# A fitted model's guesses for known or invented materials (not calculations)

1. Hf5Pt12RhAu2 (P-3m1): ML-r2SCAN reflectivity at 633 nm 53.9 %